Machine-learning estimates, not calculations

tetragonal MnIr(110)/cubic PbTiO$_{3}$(110); surrogate r2SCAN+rVV10 (remark: this method failed a lab check: work of separation); work per unit area to separate the interface into two free surfaces: 2 J/m2
orthorhombic GaO$_{2}$H(100)/double perovskite Ca$_{3}$WO$_{6}$(001); surrogate r2SCAN+rVV10; work per unit area to separate the interface into two free surfaces: 1.3 J/m2
rhombohedral CaCN$_{2}$(01$\bar{1}$2)/tetragonal SrTiN$_{2}$(001); surrogate r2SCAN+rVV10; work per unit area to separate the interface into two free surfaces: 0.6 J/m2
Fm-3m ZrO2(110) on C2/c SnNb2O6(100); surrogate r2SCAN+rVV10; work per unit area to separate the interface into two free surfaces: 1.3 J/m2
MAX-phase Zr$_{2}$InN(10$\bar{1}$0)/orthorhombic Sr$_{2}$Ge(100); surrogate r2SCAN+rVV10 (remark: this method failed a lab check: work of separation); work per unit area to separate the interface into two free surfaces: 0.8 J/m2
trigonal SrSb$_{2}$O$_{6}$(10$\bar{1}$1)/ferroelectric orthorhombic ZrO$_{2}$(110); surrogate r2SCAN+rVV10; work per unit area to separate the interface into two free surfaces: 2 J/m2
tetragonal TiAl(110)/trigonal Hf$_{2}$N$_{2}$S(01$\bar{1}$1); surrogate r2SCAN+rVV10 (remark: this method failed a lab check: work of separation); work per unit area to separate the interface into two free surfaces: 1.7 J/m2
orthorhombic Co$_{2}$Si(101)/orthorhombic RuB$_{2}$(100); surrogate r2SCAN+rVV10; work per unit area to separate the interface into two free surfaces: 4.6 J/m2
Pm-3m TmAu(110) on F-43m GaAs(110); surrogate r2SCAN+rVV10 (remark: this method failed a lab check: work of separation); work per unit area to separate the interface into two free surfaces: 1.7 J/m2
Zr-terminated orthorhombic perovskite-structured SrZrO$_{3}$(010)–Ta(110) interface; surrogate r2SCAN+rVV10 (remark: this method failed a lab check: a work of adhesion's change between two substrates); reversible work per unit area to separate the interface into two free surfaces: 2 J/m2
P42/mnm TiO2(110) on F-43m HoNiSb(110); surrogate r2SCAN+rVV10; work per unit area to separate the interface into two free surfaces: 1.5 J/m2
hexagonal Cr$_{2}$AlC(10$\bar{1}$0)/cubic SrS(100); surrogate r2SCAN+rVV10 (remark: this method failed a lab check: work of separation); work per unit area to separate the interface into two free surfaces: 0.5 J/m2